{"compound": "monolayer PtTe2 on Zn(0001)", "method": "ML-r²SCAN+rVV10 with HSE06 band edges", "remark": "this method failed a lab check", "n-type Schottky barrier [eV]": 0.6}